These calculated values have been blurred a little, so none is exact.

Q: What is the approximate HSE06 charge-state transition level (+1/0) referenced to the VBM for N on O's site next to a vacancy of O in monoclinic HfO2 (P21/c)? A: 4.10 eV.
With exchange and correlation described by approximate r²SCAN, the charge-state transition level (0/-1) referenced to the VBM for the strontium–carbon complex (SrZr–CO) in monoclinic zirconia is about 2.34 eV.
For the germanium–beryllium complex (GeGa–BeGa) in β-gallium oxide, approximate r²SCAN gives the lowest energy found relative to the nearest-neighbour configuration for defects 4.34 Å apart in charge state 0 as 0.14 eV.
The valence band offset (GeSb$_{2}$Te$_{4}$ relative to BaSiO$_{3}$) obtained with approximate r2SCAN+rVV10 with HSE06 band edges for the R$\bar{3}$m GeSb$_{2}$Te$_{4}$(0001)/P2$_{1}$2$_{1}$2$_{1}$ BaSiO$_{3}$(001) interface is about 1.9 eV.
For the segregation energy from bulk Ge for Cu (interstitial) at the boundary between the GaAs layer and the underlying Ge(001) (sheet concentration of 1.55×10¹⁴ atoms/cm²) (remark: another sort of site lies lower), the approximate r²SCAN value is about -0.13 eV.
